Estimates for ideal, clean interfaces

We ran ML-r²SCAN+rVV10 on I4/mcm Zr2Si(001) on Pa-3 MgSe2(100) (remark: this method failed a lab check: work of separation) and found that its interface separation energy is 3.47 J m⁻².

When a film of YSb (100) on NbB (111) is calculated with ML-r²SCAN+rVV10, the interface separation energy is 2.32 J m⁻².

We ran ML-r²SCAN+rVV10 on a film of NaBr (100) on Ba2ZnO3 (001) and found that its interface separation energy is 0.48 J m⁻².

We ran ML-r²SCAN+rVV10 on P-3m1 Ta2C(0001) on Pm-3m HfRu(110) and found that its interface separation energy is 4.85 J m⁻².